formula; space group; theory; bulk modulus [GPa]
C₄H₇ClSn₂Na₂O₄S; Imma; ML-r2SCAN+rVV10; 20.0
Be16CuNi4Ir4Pt; P3m1; ML-DFT (r2SCAN); 200
KH₂PO₄; P2/c; ML-DFT (r2SCAN); 27.4
Sr₃MnO₅; C2/c; ML-r2SCAN+U+rVV10; 111
Na₄Ca₁₄Fe₇Pd₉O₄₃; Pmn2₁; ML-DFT (r2SCAN); 148
Y₆SiAs₂S₃; C2/m; ML-DFT (r2SCAN); 85
Mg4Fe8Hg21Ir4; P-3m1; ML-DFT (r2SCAN); 76
Sc₄ZnSi₆Ag₃; Cmcm; ML-DFT (r2SCAN); 102